aluminum arsenide/AlGaSb (37.5% Al) heterojunction (substrate: In$_{0.375}$Al$_{0.625}$As(001)) by ML-HSE06 with spin–orbit coupling (remark: this method failed a lab check) -> VBO (first layer relative to the second layer) -1.3 eV
InGaP (93.75% In)/In$_{0.5}$Al$_{0.125}$Ga$_{0.375}$As$_{0.625}$P$_{0.375}$ heterojunction (substrate: InP(001)) by ML-HSE06 with spin–orbit coupling (remark: this method failed a lab check) -> VBO (first layer relative to the second layer) -0.3 eV
indium phosphide/In$_{0.6875}$Ga$_{0.3125}$As$_{0.5}$P$_{0.5}$ heterojunction (substrate: In$_{0.75}$Al$_{0.25}$As(001)) by ML-HSE06 with spin–orbit coupling (remark: this method failed a lab check) -> VBO (first layer relative to the second layer) -0.3 eV
In$_{0.5625}$Ga$_{0.4375}$As$_{0.875}$P$_{0.125}$/InAlAs (18.75% In) heterojunction (substrate: GaAs(001)) by ML-HSE06 with spin–orbit coupling (remark: this method failed a lab check) -> VBO (first layer relative to the second layer) 0.5 eV
AlGaN (56.25% Al)/zinc oxide heterojunction (substrate: ZnO(0001)) by ML-HSE06 with spin–orbit coupling (remark: this method failed a lab check) -> VBO (first layer relative to the second layer) -0.3 eV
InGaAs (87.5% In)/In$_{0.4375}$Al$_{0.5}$Ga$_{0.0625}$As heterojunction (substrate: Al$_{0.6875}$Ga$_{0.3125}$P$_{0.625}$Sb$_{0.375}$(110)) by ML-HSE06 with spin–orbit coupling (remark: this method failed a lab check) -> VBO (first layer relative to the second layer) 0.4 eV
In$_{0.5625}$Ga$_{0.4375}$As$_{0.3125}$Sb$_{0.6875}$/In$_{0.875}$Al$_{0.125}$As$_{0.375}$P$_{0.625}$ heterojunction (substrate: InP(001)) by ML-HSE06 with spin–orbit coupling (remark: this method failed a lab check) -> VBO (first layer relative to the second layer) 1.1 eV
GaAs/In0.0625Al0.125Ga0.8125As on AlP0.9375Sb0.0625(001) by ML-HSE06 with spin–orbit coupling (remark: this method failed a lab check) -> VBO (first layer relative to the second layer) 0.0 eV
InGaAs (75% In)/ZnSTe (43.75% Te) heterojunction (substrate: InP(001)) by ML-HSE06 with spin–orbit coupling (remark: this method failed a lab check) -> VBO (first layer relative to the second layer) 0.5 eV
Al$_{0.75}$Ga$_{0.25}$As$_{0.4375}$P$_{0.5625}$/GaAsP (50% P) heterojunction (substrate: GaAs(001)) by ML-HSE06 with spin–orbit coupling (remark: this method failed a lab check) -> VBO (first layer relative to the second layer) -0.5 eV
Al0.25Ga0.75Sb/InAs0.3125P0.6875 on InAs0.75P0.25(001) by ML-HSE06 with spin–orbit coupling (remark: this method failed a lab check) -> VBO (first layer relative to the second layer) 0.8 eV
ZnSe/Hg0.4375Zn0.5625S on ZnSe(001) by ML-HSE06 with spin–orbit coupling (remark: this method failed a lab check) -> VBO (first layer relative to the second layer) 0.3 eV